Estimates for ideal, clean interfaces

Q: What does ML-predicted r2SCAN+rVV10 give for rhombohedral ferric oxide (01-12)/orthorhombic dicalcium silicate (010)?
A: The work of separation is 1.46 J/m².

Task: estimate the ML-predicted r2SCAN+rVV10 result for Pm-3m ZrRu(100) on Cmcm ScGe2(010).
Answer: work of separation 4.23 J/m²

Task: estimate the ML-predicted r2SCAN+rVV10 result for Fddd RuGa2(001) on F-43m InP(111)A.
Answer: work of separation 1.92 J/m²

Q: What does ML-predicted r2SCAN+rVV10 give for CrB-type tantalum monoboride (001)/bcc tungsten(110)?
A: The work of separation is 5.54 J/m².

Q: What does ML-predicted r2SCAN+rVV10 give for nickel(111) on top of Ta-ended ε-Fe2N-structured ditantalum nitride (10−11) (remark: this method has passed no lab check, and failed one on pairs that react)?
A: The work of separation is 4.74 J/m².

Task: estimate the ML-predicted r2SCAN+rVV10 result for I4/mmm In(101) on C2/m NbAs2(20-1).
Answer: work of separation 1.51 J/m²

Task: estimate the ML-predicted r2SCAN+rVV10 result for Rh(111) on VSi2(11−21) (C40 structure) (remark: this method has passed no lab check, and failed one on pairs that react).
Answer: work of separation 5.14 J/m²

Q: What does ML-predicted r2SCAN+rVV10 give for Fm-3m TiC(100) on Pm-3m PbTiO3(100) (remark: this method failed a lab check: work of separation)?
A: The work of separation is 1.44 J/m².